Estimates from a network trained on simulations for known or invented materials (not calculations).

Task: estimate the ML-DFT (r2SCAN) result for GaTi3C2 in P6_3/mmc, no. 194.
Answer: intensity reflection coefficient at 650 nm 50.8 %

Q: What does ML-DFT (r2SCAN) give for V6BiSi in Pm-3?
A: The intensity reflection coefficient at 650 nm is 61.9 %.

Task: estimate the ML-DFT (r2SCAN) result for Cd2IrAl3 in P6_3/mmc, no. 194.
Answer: intensity reflection coefficient at 650 nm 55.7 %

Q: What does ML-DFT (r2SCAN) give for Zr2MgZn4In in P4/nmm, no. 129?
A: The intensity reflection coefficient at 650 nm is 48.4 %.